Values estimated by a neural network for real and hypothetical materials (not first-principles results).

ML-r2SCAN gives a Zn4GaSn3(001) slab [P4mm] a ΔE_OH* (r2SCAN) of -0.1 eV.
ML-RPBE gives a U3Rh4Ge4(121) slab [Immm] a NH adsorption energy (RPBE) of -0.8 eV.
ML-BEEF-vdW, on RPBE's structures gives a Mg4NiPb(011) slab [Immm] a BEEF-vdW hydrogen adsorption energy E_ads of -0.3 eV.
ML-RPBE predicts that a CoPtCu(201) slab [P4/nmm] has an E_ad of O using RPBE of 0.5 eV.
ML-RPBE gives a PrAuIn(11-20) slab [P-62m] an E_ad of H using RPBE of -0.4 eV.
ML-RPBE predicts that a V3O2(100) slab [I4/mmm] has an E_ad of O using RPBE of -1.8 eV.
ML-RPBE gives a Dy2CoS(312) slab [Cmcm] an E_ad of H using RPBE of -0.7 eV.
an ML model of the study of adsorption in HSE06 (starting from r2SCAN's structures) predicts that a Sc21Zn7Ni3Ag14Pt2(110) slab [I4/m] has a HSE06 ΔE_ads(N) of -2.3 eV.
ML-r2SCAN predicts that the (101) surface of AuTaTe5 [Cmcm] has a ΔE_H2O* (r2SCAN) of -0.4 eV.
ML-RPBE predicts that the (210) surface of HfRuPt [Pnma] has an E_ad of H using RPBE of -0.6 eV.
an ML model of the study of adsorption in HSE06 (starting from r2SCAN's structures) gives a ThAuGa2(010) slab [Cmcm] a HSE06 ΔE_ads(O) of -0.9 eV.
ML-RPBE predicts that a CaLaCo(001) slab [C2/m] has an E_ad of H using RPBE of -0.6 eV.
ML-RPBE gives an Y2Rh2Pb(201) slab [P4/mbm] an E_ad of H using RPBE of -0.5 eV.
an ML model of the study of adsorption in HSE06 (starting from r2SCAN's structures) gives a MnTaO5(121) slab [Pnma] a HSE06 adsorption energy of NH3 of -1.5 eV.
an ML model of the study of adsorption in HSE06 (starting from r2SCAN+rVV10's structures) predicts that a ThOsH6(10-17) slab [R-3m] has a HSE06 ΔE_ads(S) of -1.0 eV.
ML-RPBE gives a Fe2Co2In(01-15) slab [R-3m] a COOH adsorption energy (RPBE) of -0.7 eV.
ML-r2SCAN gives a Co3Ni(0001) slab [P63/mmc] a ΔE_CO* (r2SCAN) of -1.7 eV.
an ML model of the study of adsorption in HSE06+D4 (starting from r2SCAN's structures) predicts that the (0001) surface of TaCo [R-3m] has a S adsorption energy (HSE06+D4) of -3.2 eV.
ML-RPBE predicts that a BaLaIr(11-20) slab [P-3m1] has an E_ad of H using RPBE of -0.5 eV.
ML-RPBE predicts that a PaAl3(111) slab [Pm-3m] has a CO adsorption energy (RPBE) of -1.2 eV.
ML-r2SCAN gives the (210) surface of KCa2Ni2Ru4P6 [I4/mmm] a ΔE_N* (r2SCAN) of -0.4 eV.
ML-RPBE gives the (0001) surface of Zn6Cr2Co9NO3 [R-3m] a HCOO adsorption energy (RPBE) of -0.6 eV.
an ML model of the study of adsorption in HSE06 (starting from r2SCAN+rVV10's structures) gives a kesterite Cu2BeSnSe4(110) slab a HSE06 ΔE_ads(S) of 0.1 eV.
ML-RPBE predicts that a LaTe2(0001) slab [P-3m1] has an E_ad of N using RPBE of 1.5 eV.